Estimated by a model fitted to DFT

According to ML-estimated r2SCAN+rVV10, Pm-3m MgPd(110) grown on Pnnm calcium bromide (010) (remark: this method failed a lab check: work of separation) has an ideal work of separation of 0.47 J/m2.
According to ML-estimated r2SCAN+rVV10, Fm-3m NaF(100) on Fm-3m SrTe(100) has an ideal work of separation of 0.42 J/m2.
At the ML-estimated r2SCAN+rVV10 level, Fm-3m palladium(111) grown on Fm-3m vanadium dihydride (110) shows an ideal work of separation of 3.75 J/m2.
At the ML-estimated r2SCAN+rVV10 level, Pm-3m ZrIr3(110) on Fm-3m Co2MnSi(110) shows an ideal work of separation of 5.12 J/m2.
At the ML-estimated r2SCAN+rVV10 level, R-3 MgPSe3(0001) grown on P4_2/mnm iron(II) fluoride (001) shows an ideal work of separation of 0.43 J/m2.
At the ML-estimated r2SCAN+rVV10 level, R-3c lanthanum aluminate (10-14) grown on P2/c indium niobate (110) shows an ideal work of separation of 2.1 J/m2.
According to ML-estimated r2SCAN+rVV10, Mo(110) on Si3N4(0001) (α-silicon nitride structure) (remark: this method failed its lab check) has an ideal work of separation of 3.07 J/m2.
At the ML-estimated r2SCAN+rVV10 level, I4_1/amd molybdenum monoboride (001) grown on I4/mcm diiron boride (001) shows an ideal work of separation of 6.18 J/m2.
According to ML-estimated r2SCAN+rVV10, P6_3/mmc sodium antimonide (0001) grown on Pm-3m lanthanum aluminate (110) has an ideal work of separation of 0.51 J/m2.
According to ML-estimated r2SCAN+rVV10, Fm-3m platinum(110) grown on P-3m1 neodymium oxide (01-11) (remark: this method failed a lab check: work of separation) has an ideal work of separation of 1.87 J/m2.
At the ML-estimated r2SCAN+rVV10 level, the palladium silicide (0001)–strontium(111) interface (remark: this method has passed no lab check, and failed one on pairs that react) shows an ideal work of separation of 2.06 J/m2.
At the ML-estimated r2SCAN+rVV10 level, P2_13 PtAl(111) grown on Fm-3m cadmium fluoride (111) (remark: this method failed a lab check: work of separation) shows an ideal work of separation of 1.11 J/m2.